ML-r2SCAN+U gives Ra$_{3}$Co$_{2}$O$_{4}$Cl$_{2}$ in I4/mmm an estimated slope of E$_{g}$ versus the natural logarithm of volume of 0.8 eV.

ML-r2SCAN predicts that Na$_{3}$SbTe$_{4}$ in P4$_{1}$22 has an estimated slope of E$_{g}$ versus the natural logarithm of volume of 1.9 eV.

ML-r2SCAN+U predicts that Cu$_{2}$FeAlO$_{5}$ in P-1 has an estimated slope of E$_{g}$ versus the natural logarithm of volume of 0.4 eV.

ML-r2SCAN+rVV10 gives C$_{4}$H$_{12}$N$_{2}$O$_{13}$Te$_{6}$ in C2/c an estimated slope of E$_{g}$ versus the natural logarithm of volume of 1.9 eV.

ML-r2SCAN+rVV10 gives BaCaSe2 in Pban an estimated slope of E$_{g}$ versus the natural logarithm of volume of 2.0 eV.

ML-r2SCAN predicts that MnNb$_{7}$VBi$_{8}$W$_{7}$O$_{47}$ in R3c has an estimated slope of E$_{g}$ versus the natural logarithm of volume of 2.1 eV.

ML-r2SCAN predicts that La$_{3}$YCu$_{2}$O$_{8}$ in P4mm has an estimated slope of E$_{g}$ versus the natural logarithm of volume of -0.2 eV.

ML-r2SCAN gives VAs(SeO$_{3}$)$_{4}$ in P2$_{1}$/c an estimated slope of E$_{g}$ versus the natural logarithm of volume of 0.3 eV.

ML-r2SCAN+rVV10 gives In$_{2}$Ga$_{2}$AgGeSbTe$_{3}$ in P-1 an estimated slope of E$_{g}$ versus the natural logarithm of volume of -2.7 eV.

ML-r2SCAN predicts that CaBi2ZrO6 in R3 has an estimated slope of E$_{g}$ versus the natural logarithm of volume of 0.9 eV.

ML-r2SCAN predicts that CaAu2O4 in I41/a has an estimated slope of E$_{g}$ versus the natural logarithm of volume of -1.5 eV.

ML-r2SCAN+U gives NiRuSbO$_{6}$ in P-31c an estimated slope of E$_{g}$ versus the natural logarithm of volume of 2.1 eV.

ML-r2SCAN gives BaSrZnO3 in Cmcm an estimated slope of E$_{g}$ versus the natural logarithm of volume of -4.1 eV.

ML-r2SCAN gives Ca3Fe4Sn3RuO17 in P-1 an estimated slope of E$_{g}$ versus the natural logarithm of volume of 0.6 eV.

ML-r2SCAN gives LaScO$_{3}$ in Pnma an estimated slope of E$_{g}$ versus the natural logarithm of volume of -1.6 eV.

ML-r2SCAN gives Sr3Hf2SiO9 in P1 an estimated slope of E$_{g}$ versus the natural logarithm of volume of -3.0 eV.